Wherever a method is named below, the value is a machine-learned estimate of what it would give, not a calculation or measurement. Some random noise has been added.

ML-estimated r2SCAN | one In atom in place of a host Si atom at the interface that Si(001) forms with Zr5Ge3 (remark: an idealized interface) | interfacial segregation energy | about -2.8 eV
The ML-estimated r2SCAN functional places the segregation energy (negative when the best interface site is more stable than a site inside the semiconductor) for Mg occupying one Ge site at an interface site in the MoSi2 (MoSi2 type)/Ge(111) stack (remark: an idealized interface) at -1.2 eV.
Q: What is the ML-estimated r2SCAN segregation energy per dopant atom for an interface between TaB2 and SiGe(110) containing the Cr interstitial (remark: an idealized interface)? A: -2.0 eV.
Here the interface segregation energy (referenced to the dopant inside the semiconductor, negative if the best interface site attracts it) for the Ru interstitial where Zr6FeAl2 meets Si(001) (remark: an idealized interface) is given by ML-estimated r2SCAN as -2.8 eV.
Our ML-estimated r2SCAN estimate of the best-site segregation energy for one Au atom in an interstitial position where BaGe6 meets Si(110) (remark: an idealized interface) is about -3.1 eV.
Within ML-estimated r2SCAN, the segregation energy (final minus initial energy as the dopant leaves the semiconductor interior for the best interface site) for an extra Sc atom between lattice sites in the interfacial region of amorphous In0.9P0.1O1.6/Si(001) (remark: an idealized interface; a learned potential made the glass) comes to about -6.28 eV.
The ML-estimated r2SCAN functional places the solute segregation energy (energy with the dopant at its preferred interface site less that with it in the semiconductor) for an interface between Ir and Si(001) containing a single W interstitial (remark: an idealized interface) at -2.6 eV.
For an interface between Hf5Si3 and SiGe(110) containing Be at a site normally held by Si (remark: an idealized interface), the interface segregation energy (lowest-energy interface site minus semiconductor bulk site) expected from ML-estimated r2SCAN is -1.1 eV.
The ML-estimated r2SCAN dopant segregation energy for the Hf3Si2/Si(111) interface with an extra W atom between lattice sites (remark: an idealized interface) is about -2.5 eV.
The predicted segregation energy (best interface site versus semiconductor bulk, negative values favour pile-up) for the Ir/SiGe(110) heterointerface hosting interstitial Pd (remark: an idealized interface), using ML-estimated r2SCAN, is -1.8 eV.
Here the interfacial segregation energy (energy at the preferred interface site, taking the semiconductor interior as zero) for Yb3Ge5 on Si(111) with the Li_i defect at the interface (remark: an idealized interface) is given by ML-estimated r2SCAN as 0.2 eV.
Method: ML-estimated r2SCAN; property: interface segregation energy; structure: an interface between YAs and Si(001) containing Be on the Si sublattice (remark: an idealized interface); value: about -1.7 eV.
The predicted solute segregation energy (energy with the dopant at its preferred interface site less that with it in the semiconductor) for a substitutional Ga atom at the interface that Si(001) forms with TiAl (remark: an idealized interface), using ML-estimated r2SCAN, is about -0.7 eV.
The segregation energy per dopant atom obtained with ML-estimated r2SCAN for the Al-on-Ge substitution at the interface that Ge(111) forms with Cr (remark: an idealized interface) is -1.0 eV.
